Machine-learning estimates, not calculations

Within ML-estimated HSE06, a single Mo atom replacing Sn in the first coordination shell of one Si atom in place of a host Sn atom in litharge-type SnO is found to have a reaction energy gain for Mo_Sn(+1) + Si_Sn(0) → Mo_Sn–Si_Sn(+1) of 0.03 eV. Within surrogate HSE06, the Al_Ga-F_As pair in zinc-blende GaAs (remark: shallow levels aren't counted) is found to have a 0/-2 ionization level above the VBM of 1.28 eV.